All results below come from a machine-learned surrogate that estimates what the named method would give; none is a calculation or measurement. Some random noise has been added.

The ML-HSE06 prediction for the E$_{bind}$ (positive = bound) for neutral pair from neutral constituents of the phosphorus-zirconium pair ($\mathrm{P_{Si}}$–$\mathrm{Zr_{i}}$) in zinc-blende SiGe (F$\bar{4}$3m, alloy in an ordered configuration) is 0.54 eV.
Method: ML-HSE06; property: sequential binding energy (energy with which the preformed neutral cluster holds one further neutral interstitial); structure: interstitial boron trapped by a single Si2V defect in diamond-cubic Ge (Fd-3m); value: 6.6 eV.
Within ML-HSE06, the interstitial detachment energy (cost of moving the added interstitial far from the cluster, all species neutral) for the Ga3V complex in germanium after capturing the S_i defect comes to 4.78 eV.
According to ML-HSE06, the pair binding energy for neutral pair from neutral constituents (energy released on pairing) for the Bi_{Si}–Zn_{i} center in zinc blende Si0.5Ge0.5 (an ordered alloy) equals -0.1 eV.
Applied to a cluster of three Se substituted next to a vacancy in diamond cubic Si (Fd3̄m, no. 227) after capturing one hydrogen atom in an interstitial position (remark: all defects neutral), ML-HSE06 gives the stepwise interstitial binding energy as 2.2 eV.
For the binding energy (positive if they attract) (between neutral defects) for Si on Ge's site next to interstitial N in diamond-cubic Ge (Fd-3m), the ML-HSE06 value is 1.0 eV.
Using ML-HSE06, we find that the neutral-interstitial binding energy for the defect in elemental silicon made by adding interstitial copper to a complex of one vacancy and four Al on adjoining lattice sites is about 2.1 eV.
Checked the ML-HSE06 interstitial trapping energy for one tantalum atom in an interstitial position attached to a cluster of one Sn substituted next to a vacancy in diamond-cubic Ge (Fd-3m) (remark: all defects neutral) and got 2.4 eV.
Evaluating the pairing energy for neutral defects (energy released on pairing) for the Al-B pair (Al_i–B_i) in diamond-cubic germanium (Fd-3m) with ML-HSE06 gives 2.14 eV.
Question: For the complex formed when an extra copper atom between lattice sites joins the vacancy-dopant cluster Sn3V in α-germanium, what is the trap binding energy (last interstitial only, all species neutral, positive if trapped) in ML-HSE06? Answer: 2.5 eV.
In the case of the Ni-Y pair (Ni_{i}–Y_{Ge}) in zincblende Si0.5Ge0.5 (F-43m, long-range-ordered alloy), the pair binding energy (neutral pair from neutral constituents, energy cost of separating the pair) from ML-HSE06 is 2.2 eV.
For gold substituting for silicon complexed with an interstitial hydrogen atom in zinc-blende Si0.5Ge0.5 (ordered alloy phase), we find the ML-HSE06 binding energy of the complex for neutral defects (> 0 is attractive) to be 1.6 eV.
